formula	symmetry	case	functional	remark	result
La3MnAlSe7	P6_3	-	ML-r2SCAN+rVV10	-	hole mass 2.06 m_e
YTa3	P6_3/mmc	Ta/Y site exchange, charge: 0	ML-r2SCAN	-	energy to exchange two nearby atoms 1.65 eV
Rb2SiO3	Cmcm	Si on the Rb site, growth conditions most conducive to defect formation	ML-r2SCAN with HSE06 band edges	further charges may be stable	formation energy with Fermi level in mid gap 2.75 eV
Rb2Al2Sb2O7	P-3m1	-	ML-r2SCAN	-	mean electron mass 0.78 electron masses
Ni4Se	P-421c	neutral Ni vacancy, Ni-rich	ML-r2SCAN	-	defect formation energy 0.17 eV
Mg3Zn11O14	P3	-	ML-r2SCAN+rVV10	-	energy of formation -1.93 eV per atom
KTaO3/LaScO3, coherently strained to (001)-oriented LaLuO3	-	-	an ML model of a dielectric-dependent hybrid + spin-orbit coupling	this method failed a lab check	electron barrier from the first layer into the second 2.44 eV
SrBi2O4 in bilayer form	-	-	ML-r2SCAN+rVV10	this method failed a lab check	work of separation 0.353 J/m²